Al2SeO6 in P321 by ML-r2SCAN+U and HSE06 => ε_inf 3.49
BaCaYNbO₆ in Pc by ML-r2SCAN meta-GGA => ε_∞ (r2SCAN) 4.29
Ga2TaO5 in Cm by ML-HSE06 hybrid DFT => ε_inf 4.16
Cs₂TiF₆ in P-3m1 by ML-r2SCAN meta-GGA => ε_inf 2.34
Ag3Mo2O6F3 in P63/mmc by ML-HSE06 hybrid DFT => ε_inf 3.88
Ca6As2PCl3 in P4/n by ML-r2SCAN meta-GGA => ε_∞ (r2SCAN) 5.20
FeAsO₃ in C2/m by ML-r2SCANh => ε_inf 3.90
K₃ZnF₅ in I4/mcm by ML-r2SCAN meta-GGA => ε_inf 2.00
SrAl₂Sb₂O₇ in R32 by ML-r2SCAN meta-GGA => ε_∞ (r2SCAN) 3.24
Cu₂SnF₈ in C2/m by ML-r2SCAN and HSE06 => ε_inf 2.32
Sr₃W₂N₆ in Imm2 by ML-HSE06 hybrid DFT => ε_inf 5.83
Li₂MnAs₂O₇ in P-1 by ML-r2SCAN+U and HSE06 => ε_inf 2.88
Hf₃W₂O₉ in C2 by ML-r2SCANh => ε_inf 5.37
YTa₃O₉ in P2₁2₁2 by ML-r2SCAN meta-GGA => ε_∞ (r2SCAN) 4.94
Mg3ZnTe8 in R-3 by ML-HSEsol => ε_inf 9.7
Sr₃WO₆ in P2₁/c by ML-HSE06 hybrid DFT => ε_inf 3.73
SrCa₃Sc₈O₁₆ in I-43m by ML-r2SCAN meta-GGA => ε_inf 4.03
NiSnV₂O₇ in C2 by ML-r2SCAN+U and HSE06 => ε_inf 4.99
Gd₂₄Ga₈O₄₇ in Pm by ML-HSE06 hybrid DFT => ε_inf 3.91
NiZnO₂ in P3m1 by ML-r2SCAN meta-GGA => ε_∞ (r2SCAN) 4.99
Ba2Hf7Te4OsO30 in P-1 by ML-HSE06 hybrid DFT => ε_inf 3.81
InGaSiAuO₇ in C2/m by ML-HSE06 hybrid DFT => ε_inf 4.92
Na₄VCu₃TeO₉ in P-1 by ML-r2SCAN+U and HSE06 => ε_inf 3.90
ordered Sr₀.₅Ca₂.₅Sb₂ in P-3m1 by ML-HSE06 hybrid DFT => ε_inf 7.76
SrAgBi2Ru2O10 in P21/c by ML-HSE06 hybrid DFT => ε_inf 9.7
K₂Ca₅Ag₂Cl₁₄ in P-3 by ML-HSE06 hybrid DFT => ε_inf 2.71
Rb2GeTeO6 in P21/c by ML-HSE06 hybrid DFT => ε_inf 3.12
NaYSe2 in R-3m by ML-r2SCAN meta-GGA => ε_∞ (r2SCAN) 5.38
NaSmTa₃VO₁₂ in R3m by ML-HSE06 hybrid DFT => ε_inf 4.54
GeTi(SO₄)₃ in Cc by ML-HSE06 hybrid DFT => ε_inf 3.00
Mg₂Ge₂As₃P in C2 by ML-HSE06 hybrid DFT => ε_inf 9.1
Ba2LuCuO4 in P4/mmm by ML-r2SCAN meta-GGA => ε_∞ (r2SCAN) 4.31